| compound | space group | functional | c-axis hole effective mass [m₀] |
|---|---|---|---|
| Ag2Sc2HfO6 | #162 | ML-r2SCAN | 2.0 |
| Ba13Ge8Si6As22 | #121 | ML-r²SCAN+rVV10 | 2.5 |
| HfNb3(PO4)6 | R3 | ML-r2SCAN | 8 |
| CaNb2Sn2TeO11 | #60 | ML-r2SCAN | 5 |
| Rb2LiCoI6 | #12 | ML-r²SCAN+U+rVV10 | 1.3 |
| TlDyGeBr6 | #149 | ML-r²SCAN+U+rVV10 | 1.7 |
| NaInUSe3 | #63 | ML-r²SCAN+rVV10 | 2.2 |
| SrYAgTe2S | #63 | ML-r²SCAN+rVV10 | 1.0 |
| B16As8P7N | #82 | ML-r2SCAN | 0.5 |
| As3AuP2 | #155 | ML-r2SCAN | 0.29 |
| ZnF2 | Pnma | ML-r2SCAN | 5 |
| RbZn2GaS4 | #121 | ML-r2SCAN | 1.6 |